Estimated by a model fitted to DFT

Within ML-predicted r2SCAN+rVV10, tetragonal Ba₂Nb₅O₉(001) on fcc Ag(100) is found to have an ideal work of separation (W_sep) of 1.2 J m-2. Within ML-predicted r2SCAN+rVV10, 413 MAX phase AlTi₄N₃(0001) on tetragonal InGaSb₂(001) [zincblende (100)] (remark: this method failed a lab check: work of separation) is found to have an ideal work of separation (W_sep) of 2.93 J m-2. cubic YPd₃(110) on tetragonal PbTiO₃(100) was studied in ML-predicted r2SCAN+rVV10 (remark: this method failed a lab check: work of separation), where its ideal work of separation (W_sep) equals 1.99 J m-2. Within ML-predicted r2SCAN+rVV10, cubic ZnS(110) on cubic GeTe(110) is found to have an ideal work of separation (W_sep) of 0.29 J m-2. tetragonal Sr₄As₂O(001) on tetragonal ZnSnP₂(100) was studied in ML-predicted r2SCAN+rVV10, where its ideal work of separation (W_sep) equals 0.88 J m-2. CsCl-type TlCl(110) on tetragonal AgLaOS(001) was studied in ML-predicted r2SCAN+rVV10, where its ideal work of separation (W_sep) equals 0.83 J m-2. NiAl(110) on NbO(110) (niobium monoxide structure) was studied in ML-predicted r2SCAN+rVV10 (remark: this method has passed no lab check, and failed one on pairs that react), where its separation work equals 2.75 J m-2. Within ML-predicted r2SCAN+rVV10, hexagonal MgB₂(101̄0) on orthorhombic Si₂N₂O(100) (remark: this method failed a lab check: work of separation) is found to have an ideal work of separation (W_sep) of 2.68 J m-2.